Crystal; Space group; Method; Result
C16H12Cl2MnN8; P-1; ML-r2SCAN+rVV10; elastic constant (C33) 23 GPa
CrMnZr2; P4/mmm; ML-r²SCAN; highest plasma frequency 4.52 eV
Br2C6F8O4; P-1; ML-r2SCAN+rVV10 shifted to the HSE06 gap; Abbe number 32.0
AgSn6Sr2; P-3m1; ML-r²SCAN; interband ε2 (3 eV) 13.4